# Estimates from a network trained on simulations (not simulated directly)

- ZrNi/AlN(0001) metal-semiconductor junction: ML-r²SCAN with HSE06 band edges (remark: this method failed a lab check) n-type Schottky barrier height 2.77 eV
- CoSi2/β-Ga2O3(001) metal-semiconductor junction: ML-r²SCAN with HSE06 band edges (remark: this method failed a lab check) n-type Schottky barrier height 0.45 eV
- BePd on H-terminated diamond(110): ML-r²SCAN with HSE06 band edges (remark: this method failed a lab check) n-type Schottky barrier height 4.91 eV
- TiCu2Al on ZnSe(001): ML-r²SCAN with HSE06 band edges (remark: this method failed a lab check) n-type Schottky barrier height 0.91 eV
- Hf2Ni on CdTe(001): ML-r²SCAN with HSE06 band edges (remark: this method failed a lab check) n-type Schottky barrier height 0.41 eV
- Mg3La/Ge(111) metal-semiconductor junction: ML-r²SCAN with HSE06 band edges (remark: this method failed a lab check) n-type Schottky barrier height 0.45 eV
- VSn2/3C-SiC(001) metal-semiconductor junction: ML-r²SCAN with HSE06 band edges (remark: this method failed a lab check) n-type Schottky barrier height 0.41 eV
- Ca3Au/AlN(10-10) metal-semiconductor junction: ML-r²SCAN with HSE06 band edges (remark: this method failed a lab check) n-type Schottky barrier height 2.61 eV
- PtPb4/GaN(10-10) metal-semiconductor junction: ML-r²SCAN with HSE06 band edges (remark: this method failed a lab check) n-type Schottky barrier height 1.28 eV
- V2H/c-BN(001) metal-semiconductor junction: ML-r²SCAN with HSE06 band edges (remark: this method failed a lab check) n-type Schottky barrier height 3.00 eV
- Ta5Sb4/AlN(000-1) metal-semiconductor junction: ML-r²SCAN with HSE06 band edges (remark: this method failed a lab check) n-type Schottky barrier height 2.61 eV
- ZrVSi/GaN(0001) metal-semiconductor junction: ML-r²SCAN with HSE06 band edges (remark: this method failed a lab check) n-type Schottky barrier height 0.50 eV
- Sc/ZnO(000-1) metal-semiconductor junction: ML-r²SCAN with HSE06 band edges (remark: this method failed a lab check) n-type Schottky barrier height -0.10 eV
- Ni2Ga3/β-Ga2O3(-201) metal-semiconductor junction: ML-r²SCAN with HSE06 band edges (remark: this method failed a lab check) n-type Schottky barrier height 0.54 eV
- CrCo2Ga on AlGaN2(000-1): ML-r²SCAN with HSE06 band edges (remark: this method failed a lab check) n-type Schottky barrier height 2.05 eV
- ErGa3/c-BN(110) metal-semiconductor junction: ML-r²SCAN with HSE06 band edges (remark: this method failed a lab check; 4f levels left out) n-type Schottky barrier height 2.41 eV
- CuAl/AlN(10-10) metal-semiconductor junction: ML-r²SCAN with HSE06 band edges (remark: this method failed a lab check) n-type Schottky barrier height 2.65 eV
- TiB2/AlN(000-1) metal-semiconductor junction: ML-r²SCAN with HSE06 band edges (remark: this method failed a lab check) n-type Schottky barrier height 0.62 eV
- PtPb4/BAs(001) metal-semiconductor junction: ML-r²SCAN with HSE06 band edges (remark: this method failed a lab check) n-type Schottky barrier height 1.39 eV
- Zr2Si/InAs(001) metal-semiconductor junction: ML-r²SCAN with HSE06 band edges (remark: this method failed a lab check) n-type Schottky barrier height -0.39 eV
- YGe/4H-SiC(0001) metal-semiconductor junction: ML-r²SCAN with HSE06 band edges (remark: this method failed a lab check) n-type Schottky barrier height 1.15 eV
- IrSn/O-terminated diamond(001) metal-semiconductor junction: ML-r²SCAN with HSE06 band edges (remark: this method failed a lab check) n-type Schottky barrier height 3.18 eV
- Nb3Ge/AlSb(001) metal-semiconductor junction: ML-r²SCAN with HSE06 band edges (remark: this method failed a lab check) n-type Schottky barrier height 1.02 eV
- HfRh/ZnO(000-1) metal-semiconductor junction: ML-r²SCAN with HSE06 band edges (remark: this method failed a lab check) n-type Schottky barrier height -0.02 eV
- MgAu/Si(111) metal-semiconductor junction: ML-r²SCAN with HSE06 band edges (remark: this method failed a lab check) n-type Schottky barrier height 0.63 eV
- NbH2 on AlGaN2(10-10): ML-r²SCAN with HSE06 band edges (remark: this method failed a lab check) n-type Schottky barrier height 1.69 eV
- Be4B/6H-SiC(0001) metal-semiconductor junction: ML-r²SCAN with HSE06 band edges (remark: this method failed a lab check) n-type Schottky barrier height 0.63 eV
- Hf2Ga3 on 4H-SiC(0001): ML-r²SCAN with HSE06 band edges (remark: this method failed a lab check) n-type Schottky barrier height 0.98 eV
- CaSi2/CdSe(0001) metal-semiconductor junction: ML-r²SCAN with HSE06 band edges (remark: this method failed a lab check) n-type Schottky barrier height -0.62 eV
- AuGa2/N-terminated diamond(001) metal-semiconductor junction: ML-r²SCAN with HSE06 band edges (remark: this method failed a lab check) n-type Schottky barrier height 3.34 eV
- SrSi/AlGaN2(000-1) metal-semiconductor junction: ML-r²SCAN with HSE06 band edges (remark: this method failed a lab check) n-type Schottky barrier height 2.26 eV
- TiGa3/Ga2AsP(001) metal-semiconductor junction: ML-r²SCAN with HSE06 band edges (remark: this method failed a lab check) n-type Schottky barrier height 1.01 eV